| Compound | Theory | Remark | Work of separation [J/m^2] |
|---|---|---|---|
| Pbam PbZrO3(100) on a P6_3/m Si3N4(10-10) substrate | ML-r2SCAN+rVV10 | this method failed a lab check | 1.7 |
| P212121 BaSiO3(001) on Pna21 ZnSiN2(010) | ML-r2SCAN+rVV10 | this method failed a lab check | 1.4 |